Estimates, from a fitted model

Columns: ML-estimated hardness [GPa]; ML-estimated thermal conductivity k [W/m·K]; ML-estimated shear modulus μ [gigapascals]; ML-estimated bulk modulus K [GPa]; ML-estimated Young modulus [gigapascals]
La2Mg4Bi6SeO15 is 3.76 1.26 40 73 101
LaTm2NbO7 is 8.2 0.91 76 133 190
Ag4PbC3 is 2.83 14.6 25 72 67
trisilver arsenide is 1.52 20.9 23 86 65
Ti0.73V0.27C is 32.8 29.4 200 255 476
Pb21Zn25 is 0.97 23.8 13 44.6 36.2
V3.6Ge0.4 is 7.3 11.3 76 172 202
CaIr12 is 4.89 53 170 306 425